compound	space group	case	method	remark	result
Sc6P2Se3S	C2/m	-	ML-r²SCAN	-	bulk modulus 93 GPa
Ca7OsN6	Ibam	(012) slab	ML-r²SCAN	-	surface energy 0.93 J/m2
crystalline W3Al on amorphous ZrO2 with 4.5 O/nm² between them	-	-	ML-r²SCAN	a learned potential made the glass; this method failed a lab check	effective work function 4.08 eV
Ti4RuS8	C2/m	(010) slab	ML-r²SCAN	-	work function 5.07 eV
KHoZn6Cd2Se10	P1	at T = 300 K	ML-r2SCAN+rVV10	-	isotopically pure lattice thermal conductivity 1.23 W/(m K)
FePtGa	P63/mmc	(0001) slab	ML-RPBE	-	adsorption energy of H by RPBE 0.00 eV
Mn2Ga5/diamond(110) Schottky junction	-	-	ML-r2SCAN with HSE06 band edges	this method failed a lab check	electron barrier 4.20 eV
monolayer BiOBr on Pd(110)	-	-	ML-r2SCAN+rVV10 with HSE06 band edges	this method failed a lab check	electron barrier -0.22 eV
Ca4FeCu2O8	P21	(10-1) slab, from the bulk band edges	ML-r2SCAN+U	-	ionization energy 4.35 eV
Ni3SnSb2As3S4	P1	-	ML-r2SCAN+rVV10	-	shear modulus 39.8 GPa
NbCrGa6B6O21	P-1	-	ML-r²SCAN	-	estimated band gap 0.78 eV
Mg2Al	R-3	-	ML-r2SCAN+rVV10	-	estimated band gap 0.00 eV